# Estimates from a network trained on simulations for possibly hypothetical materials (not first-principles results)

ML-r2SCAN meta-GGA gives monoclinic BiAl6Se5 (space group C2/m, No. 12) a bulk resistivity times mean free path along the axis where the product is largest of 65 ×10⁻¹⁶ Ω m². ML-r2SCAN+rVV10 and r2SCAN predicts that tetragonal PbAl2S4 (space group I422, No. 97) has a frequency ω of the strongest infrared-active mode of 412 cm^-1. ML-r2SCAN+rVV10 gives rhombohedral NaSmTe2 (space group R-3m, No. 166) (evaluated at temperature T = 300 K) a median vg of heat-carrying phonons of 1.59 km s⁻¹. ML-r2SCAN meta-GGA predicts that Dy2BeO4 (space group Pnma) (remark: 4f moments left out) has a total magnetic moment per atom of 0.000 Bohr magnetons per atom. ML-r2SCAN meta-GGA gives rhombohedral SrLa3Pt8 (space group R3m, No. 160) a reflectivity at the bottom of the spectral dip of 47.6 %. ML-r2SCAN+U gives trigonal MnAs2O6 (space group P-31m, No. 162) a maximum phonon frequency of 767 cm^-1. ML-r2SCAN meta-GGA predicts that SrPdAu2 (space group R-3m) has a crystallographic density Dx of 11.4 g/cc. ML-r2SCAN meta-GGA predicts that LiRh3Al6 (space group P-3m1) has an estimated band gap including spin-orbit coupling of 0.00 eV. ML-r2SCAN shifted to the HSE06 gap predicts that triclinic LuTaMoAsBrO9 (space group P1, No. 1) has a RI at 589 nm of 2.13. ML-r2SCAN meta-GGA predicts that orthorhombic GaGe3Si4 (space group Pmm2, No. 25) has a crystallographic density Dx of 3.87 g/cc. ML-r2SCAN meta-GGA gives orthorhombic Mg5Al14Co3Ir2 (space group Cmcm, No. 63) an interband ε2 at 1.5 eV of 26.4. ML-r2SCAN+U and HSE06 gives ZnMnCr2O6 (space group R3) a maximum IR mode intensity of 2918 km/mol.